Machine-learning estimates, not calculations

Task: estimate the estimated HSE06 result for a complex of I substituting for C and the O-on-C substitution at nearest-neighbour separation in 4H-SiC (remark: shallow levels aren't counted).
Answer: transition level above valence band (+3/+2) 1.67 eV

Task: estimate the ML-estimated HSE06 result for a nearest-neighbor pair of La at a Hf site and As in place of one Hf atom in monoclinic HfO2 [P21/c] (remark: shallow levels aren't counted).
Answer: transition level above valence band (0/-2) 3.57 eV